## Ti3V8Hg2O28 [Pmn21]
ML-HSE06 results
high-frequency dielectric constant ε∞: 4.3